Estimates, from a fitted model

Columns: ML-estimated energy gap [electron volts]; ML-estimated volume per atom [Å³]; ML-estimated shear modulus G [GPa]; ML-estimated formation enthalpy [eV per atom]; ML-estimated nanoindentation hardness [GPa]
CaSe3, 1.47, 25, 20.0, -1.09, 1.8
Ge2NBr5, 3.82, 31, 6.3, -0.61, 1.0
Sr2Co0.54Fe0.46Te0.89O6, 2.67, 12.6, 57, -2.31, 7.0
NaSiP6, 1.70, 21, 22.6, -0.26, 4.8
Rb0.15Au0.85InS2, 2.03, 24, 15.0, -0.55, 1.7
Br0.05Cl0.95, 3.09, 28, 3.92, -0.13, 0.41
Cr0.28Sb1.72Te3, 0.22, 31, 18.8, -0.15, 0.74
DyIn2.2Tl0.8S6, 1.56, 23, 24.8, -1.09, 2.2